Estimated by a model fitted to DFT

We ran ML-estimated r2SCAN+rVV10 on a face-centered cubic Al(111)/orthorhombic CaCl₂(110) junction (remark: this method failed a lab check: work of separation) and found that its work of separation is 0.24 J m⁻².

When a cubic BaF₂(110)/tetragonal AgInSe₂(110) junction is calculated with ML-estimated r2SCAN+rVV10, the work of separation is 0.59 J m⁻².